These calculated values have been blurred a little, so none is exact

Crystal; Space group; Case; Functional; Remark; Result
β-Ga2O3; C2/m, no. 12; Zn_Ga–Be_Ga; approximate HSE; the host may rearrange around Be_Ga–Zn_Ga(+1); binding energy (positive if they attract) (Be_Ga(0) + Zn_Ga(+1) → Be_Ga–Zn_Ga(+1)) 0.49 eV
baddeleyite-type HfO2; -; Sn_Hf–N_O; approximate HSE; some electrons of N_O–Sn_Hf(-3) may be the host's own; binding energy (positive if they attract) (Fermi level at the conduction band's bottom) -0.86 eV